# Surrogate-model predictions for real and hypothetical materials

Calculations on migration of the La interstitial in LaScC2 (lanthanum scandium carbide) (P2/m) (path: the easiest) with ML-r²SCAN on a learned potential's paths yield a migration energy of 0.78 eV.